- tantalum nitride (11-20) [P-6m2]/rhombohedral gallium oxide (0001) interface: ML-r2SCAN+rVV10 with HSE06 band edges (remark: this method failed a lab check) n-type Schottky barrier 0.49 eV
- orthorhombic chrome carbide (001)/hexagonal gallium nitride (0001)A interface: ML-r2SCAN+rVV10 with HSE06 band edges (remark: this method failed a lab check) n-type Schottky barrier 1.24 eV
- cubic FeCo(110)/cubic titanium nickel tin (110) interface: ML-r2SCAN+rVV10 with HSE06 band edges (remark: this method failed a lab check) n-type Schottky barrier 0.06 eV
- orthorhombic ruthenium diboride (100)/rhombohedral RbLaO2(0001) interface: ML-r2SCAN+rVV10 with HSE06 band edges (remark: this method failed a lab check) n-type Schottky barrier 4.03 eV
- cubic TiW(110) [bcc (110)]/tetragonal magnesium hydride (100) interface: ML-r2SCAN+rVV10 with HSE06 band edges (remark: this method failed a lab check) n-type Schottky barrier 1.33 eV
- cubic Co2FeGa(110)/orthorhombic gadolinium orthogallate (100) interface: ML-r2SCAN+rVV10 with HSE06 band edges (remark: this method failed a lab check; 4f levels left out) n-type Schottky barrier 2.14 eV
- Fm-3m Al(100) on R-3c TeO3(11-20): ML-r2SCAN+rVV10 with HSE06 band edges (remark: this method failed a lab check) n-type Schottky barrier -0.37 eV
- Fm-3m TaC(100) on Pnnm InS(100), fit 3: ML-r2SCAN+rVV10 with HSE06 band edges (remark: this method failed a lab check) n-type Schottky barrier 0.00 eV
- P-3m1 NiTe2(0001) on Pnnm PtO2(100): ML-r2SCAN+rVV10 with HSE06 band edges (remark: this method failed a lab check) n-type Schottky barrier 0.85 eV
- Fm-3m ScS(100) on Pnma CaSnO3(010): ML-r2SCAN+rVV10 with HSE06 band edges (remark: this method failed a lab check) n-type Schottky barrier -0.01 eV
- tetragonal FeNi(101)/trigonal CaMg2Sb2(0001) interface: ML-r2SCAN+rVV10 with HSE06 band edges (remark: this method failed a lab check) n-type Schottky barrier 0.38 eV
- I4/mmm In(001) on P4/nmm CaHI(001): ML-r2SCAN+rVV10 with HSE06 band edges (remark: this method failed a lab check) n-type Schottky barrier 1.15 eV